Approximate values from a learned model for real and hypothetical materials (not first-principles results).

formula & space group & theory & remark & result \\
\hline
Mg$_{6}$TeSe$_{5}$ & C2/m & ML-HSE06 & - & predicted band gap 2.34 eV \\
glassy Si$_{17.6}$Zr$_{9}$Ta$_{7.9}$O$_{50.4}$N$_{15.1}$ & - & ML-r2SCAN & a learned potential made the glass & predicted gap with tail states 2.79 eV \\